a rhombohedral RbSmSe2(11-20)/cubic CdSe(110) stack was studied in ML-r2SCAN+rVV10 (remark: this method failed a lab check), where its separation work equals 0.64 J m-2.
Ruddlesden–Popper Sr2FeO3F was studied in ML-r2SCAN+U and HSE06, where its static dielectric constant equals 16.7.
Within ML-r2SCAN+U, LaNi2SbO6 (R3, #146) (calculated at 300 K) is found to have a lattice thermal conductivity without isotope scattering of 5.3 W/(m·K).
the GeTc2O6 (110) surface (Pbcn, #60) was studied in ML-DFT (r2SCAN), where its ionization potential equals 6.25 eV.
Within ML-r2SCAN+U, Vac_Mg^× in MgMoO4 (C2/m, #12) (Mg-rich limit) is found to have an E_form of 9.45 eV.
Within ML-DFT (r2SCAN), Er3Si5 on c-BN(001) is found to have an interface energy E_int of 2.86 J m-2.
Within ML-DFT (r2SCAN), Ti2VScC2 (P1, #1) is found to have an estimated band-gap energy of 0.00 eV.
the interface of In0.125Al0.625Ga0.25N with ZnO, pseudomorphic on GaN(0001) was studied in ML-HSE06 + spin-orbit coupling (remark: this method failed a lab check), where its barrier height for holes going from the first layer to the second layer equals -0.36 eV.